Estimates for ideal, clean interfaces

Task: estimate the ML-r2SCAN+rVV10 result for P4/mmm TiAlN2(110) [rock salt (100)] on Fd-3m LiZn(100).
Answer: ideal work of separation (W_sep) 1.95 J m⁻²

Task: estimate the ML-r2SCAN+rVV10 result for a Fd-3m NdMg2 (111)/Pnnm InS (101) stack (remark: this method failed a lab check: work of separation).
Answer: ideal work of separation (W_sep) 2.23 J m⁻²